Estimates from a network trained on simulations for real and hypothetical materials (not first-principles results)

* cubic InNbF6 (Fm-3m): ML-r2SCAN shifted to the HSE06 gap direct absorption at 589 nm 0.0 per μm
* orthorhombic K2MgZr4ReN9 (P212121): ML-r2SCAN shifted to the HSE06 gap direct absorption at 589 nm 0.0 per μm
* TlMgCl3 (Pm-3m): ML-r2SCAN+U shifted to the HSE06 gap direct absorption at 589 nm 0.0 per μm
* tetragonal MgGe2P2 (P42mc): ML-r2SCAN shifted to the HSE06 gap direct absorption at 589 nm 3.3 per μm
* orthorhombic Li2NpSe3 (Immm): ML-r2SCAN+rVV10 shifted to the HSE06 gap direct absorption at 589 nm 2.8 per μm
* Pb2H2IBr3 (P3m1): ML-r2SCAN+rVV10 shifted to the HSE06 gap direct absorption at 589 nm 0.0 per μm
* KCdBe3F9 (P-6c2): ML-r2SCAN shifted to the HSE06 gap direct absorption at 589 nm 0.0 per μm
* Li16Sb4TeSe (Immm): ML-r2SCAN shifted to the HSE06 gap direct absorption at 589 nm 0.3 per μm
* triclinic C14H14N2O2S2 (P-1): ML-r2SCAN+rVV10 shifted to the HSE06 gap direct absorption at 589 nm 0.0 per μm
* monoclinic TaSiMoO6 (C2/c): ML-r2SCAN+U shifted to the HSE06 gap direct absorption at 589 nm 0.1 per μm
* CaNaScTe2Se (Cmcm): ML-r2SCAN shifted to the HSE06 gap direct absorption at 589 nm 2.9 per μm
* monoclinic YGaS3 (C2/m): ML-r2SCAN shifted to the HSE06 gap direct absorption at 589 nm 0.0 per μm
* hexagonal BaGa2As2 (P63/mmc): ML-r2SCAN shifted to the HSE06 gap direct absorption at 589 nm 13.8 per μm
* rhombohedral Ni2MnGeO6 (R-3): ML-r2SCAN+U+rVV10 shifted to the HSE06 gap direct absorption at 589 nm 0.0 per μm
* triclinic N8H24BiPSi2 (P-1): ML-r2SCAN+rVV10 shifted to the HSE06 gap direct absorption at 589 nm 0.0 per μm
* rhombohedral Ba3LaInSe6 (R-3c): ML-r2SCAN+rVV10 shifted to the HSE06 gap direct absorption at 589 nm 0.0 per μm